{"compound": "Mg2Au on a GaN(10-10) substrate", "method": "ML-r2SCAN with HSE06 band edges", "remark": "this method failed a lab check", "electron barrier [eV]": 1.2}
{"compound": "Au2Ga on an InGaP2(001) substrate", "method": "ML-r2SCAN with HSE06 band edges", "remark": "this method failed a lab check", "electron barrier [eV]": 1.0}
{"compound": "Au2Bi on InGaP2(001)", "method": "ML-r2SCAN with HSE06 band edges", "remark": "this method failed a lab check", "electron barrier [eV]": 1.0}
{"compound": "LaRu2 on a BAs(001) substrate", "method": "ML-r2SCAN with HSE06 band edges", "remark": "this method failed a lab check", "electron barrier [eV]": 1.2}
{"compound": "PdGe on ZnO(000-1)", "method": "ML-r2SCAN with HSE06 band edges", "remark": "this method failed a lab check", "electron barrier [eV]": 0.2}
{"compound": "Nb2Se3 on a Ge(100) substrate", "method": "ML-r2SCAN with HSE06 band edges", "remark": "this method failed a lab check", "electron barrier [eV]": 0.6}
{"compound": "Er3Si5 on a GaN(10-10) substrate", "method": "ML-r2SCAN with HSE06 band edges", "remark": "this method failed a lab check; 4f levels left out", "electron barrier [eV]": 0.7}
{"compound": "Be4B on Si(110), with segregated Sb", "method": "ML-r2SCAN with HSE06 band edges", "remark": "this method failed a lab check", "electron barrier [eV]": 0.2}
{"compound": "NiGe on an AlN(0001) substrate", "method": "ML-r2SCAN with HSE06 band edges", "remark": "this method failed a lab check", "electron barrier [eV]": 2.6}
{"compound": "Ti2N on a GaSb(110) substrate", "method": "ML-r2SCAN with HSE06 band edges", "remark": "this method failed a lab check", "electron barrier [eV]": 0.3}
{"compound": "YB2 on an AlSb(001) substrate", "method": "ML-r2SCAN with HSE06 band edges", "remark": "this method failed a lab check", "electron barrier [eV]": 0.8}
{"compound": "VIr on an AlN(000-1) substrate", "method": "ML-r2SCAN with HSE06 band edges", "remark": "this method failed a lab check", "electron barrier [eV]": 2.0}
{"compound": "TiSi2 on a c-BN(001) substrate", "method": "ML-r2SCAN with HSE06 band edges", "remark": "this method failed a lab check", "electron barrier [eV]": 3.1}
{"compound": "Hf5Sn3 on an InP(100) substrate", "method": "ML-r2SCAN with HSE06 band edges", "remark": "this method failed a lab check", "electron barrier [eV]": 0.4}
{"compound": "La2Ni3 on an AlGaN2(000-1) substrate", "method": "ML-r2SCAN with HSE06 band edges", "remark": "this method failed a lab check", "electron barrier [eV]": 2.1}
{"compound": "VGe2 on c-BN(110)", "method": "ML-r2SCAN with HSE06 band edges", "remark": "this method failed a lab check", "electron barrier [eV]": 2.8}